compound & space group & theory & optical absorption coefficient for vertical transitions at a wavelength of 589 nm [per μm] \\
\hline
LuAgO$_{2}$ & P6$_{3}$/mmc, No. 194 & ML-r²SCAN shifted to the HSE06 gap & 0.0 \\
FrKPbO$_{3}$ & C2/c, No. 15 & ML-r²SCAN shifted to the HSE06 gap & 0.0 \\
HoY$_{3}$S$_{6}$ & P2$_{1}$/m, No. 11 & ML-r²SCAN shifted to the HSE06 gap & 0.0 \\
C$_{7}$H$_{12}$ClO$_{6}$P & P$\bar{1}$, No. 2 & ML-r²SCAN+rVV10 shifted to the HSE06 gap & 0.0 \\
W$_{3}$HfSe$_{2}$S$_{6}$ & P$\bar{6}$m2, No. 187 & ML-r²SCAN+rVV10 shifted to the HSE06 gap & 3.3 \\
K2AgF3 & C2 & ML-r²SCAN shifted to the HSE06 gap + spin-orbit coupling & 0.0 \\
Zn$_{2}$CrMn$_{2}$O$_{8}$ & C2/c, No. 15 & ML-r²SCAN+U shifted to the HSE06 gap & 0.2 \\
Bi$_{15}$Sc$_{16}$AlO$_{48}$ & R3, No. 146 & ML-r²SCAN shifted to the HSE06 gap & 0.0 \\
KInSe2 & I-42d & ML-r²SCAN+rVV10 shifted to the HSE06 gap & 0.0 \\
B$_{5}$H$_{3}$N$_{3}$ & P2$_{1}$2$_{1}$2$_{1}$, No. 19 & ML-r²SCAN+rVV10 shifted to the HSE06 gap & 0.0 \\
C7H9LiIGe & C2/c & ML-r²SCAN+rVV10 shifted to the HSE06 gap & 0.0 \\
Rb$_{2}$BaHgF$_{6}$ & Fm$\bar{3}$m, No. 225 & ML-r²SCAN shifted to the HSE06 gap & 0.0 \\
CsEuPS$_{3}$ & P2$_{1}$/c, No. 14 & ML-r²SCAN+rVV10 shifted to the HSE06 gap & 0.0 \\
Ag$_{2}$(NO$_{3}$)I & P2$_{1}$2$_{1}$2$_{1}$, No. 19 & ML-r²SCAN shifted to the HSE06 gap & 0.0 \\
KH & Pm$\bar{3}$m, No. 221 & ML-r²SCAN shifted to the HSE06 gap & 0.0 \\
CdCaSiS4 & P21/m & ML-r²SCAN+rVV10 shifted to the HSE06 gap & 0.0 \\
BaSO$_{3}$ & P2$_{1}$/m, No. 11 & ML-r²SCAN shifted to the HSE06 gap & 0.0 \\
K$_{3}$Ac(BO$_{3}$)$_{2}$ & P$\bar{3}$m1, No. 164 & ML-r²SCAN shifted to the HSE06 gap & 0.0 \\
CaThTa2O8 & C2 & ML-r²SCAN shifted to the HSE06 gap & 0.0 \\
O$_{30}$H$_{18}$N$_{4}$ & P$\bar{1}$, No. 2 & ML-r²SCAN+rVV10 shifted to the HSE06 gap & 0.0 \\
CaVF$_{5}$ & C2/c, No. 15 & ML-r²SCAN+U shifted to the HSE06 gap & 0.0 \\
RaNbF$_{7}$ & P2$_{1}$/m, No. 11 & ML-r²SCAN shifted to the HSE06 gap & 0.0 \\
Cl6Na2RbU & R3 & ML-r²SCAN+U shifted to the HSE06 gap & 0.0 \\
Cs$_{4}$CaMg$_{3}$F$_{12}$ & R$\bar{3}$m, No. 166 & ML-r²SCAN shifted to the HSE06 gap & 0.0 \\